These calculated values have been blurred a little, so none is exact

approximate HSE06 run on C (Fd-3m), P on C's site next to P on C's site (remark: P_C–P_C(0) has rearranged away from the named sites; the host may rearrange around P_C–P_C(0)) finished: (0/+2) defect level above the top of the valence band = 2.99 eV
approximate HSE06 run on monoclinic HfO2 (P21/c), Lu on Hf's site finished: (0/+1) defect level above the top of the valence band = 0.14 eV
approximate HSE06 run on ordered Hf0.5Zr0.5O2 (Pc), V_O-F_O complex, alloy in an ordered configuration finished: (0/+1) defect level above the top of the valence band = 5.02 eV
approximate HSE06 run on 4H-SiC, Mg_Si-Ga_Si complex finished: (−3/−2) defect level above the top of the valence band = 1.88 eV
approximate HSE06 run on zinc-blende GaP (F-43m), Mg on Ga's site next to O on P's site finished: (−2/−1) defect level above the top of the valence band = 1.85 eV
approximate HSE06 run on zinc blende GaAs (F-43m), Te_As-O_As complex (remark: the host may rearrange around O_As–Te_As(0)) finished: (0/+2) defect level above the top of the valence band = 0.44 eV
approximate HSE06 run on α-Al2O3, V_Al-Ga_Al complex (remark: Ga_Al–v_Al can rearrange into a lower defect) finished: (−1/0) defect level above the top of the valence band = 1.51 eV
approximate HSE06 run on ZrSiO4 (I41/amd), H_i-V_Zr complex (remark: the host may rearrange around v_Zr–H_i(+1)) finished: (−1/+1) defect level above the top of the valence band = 1.46 eV
approximate HSE06 run on wurtzite GaN (P63mc), F on N's site next to a vacancy of Ga finished: (0/+1) defect level above the top of the valence band = 1.24 eV
approximate HSE06 run on 2H-MoS2, point defect N_S finished: (−1/0) defect level above the top of the valence band = 0.43 eV
approximate HSE06 run on Cu2O (Pn-3m), Cl on O's site next to interstitial H finished: (−1/0) defect level above the top of the valence band = 1.5 eV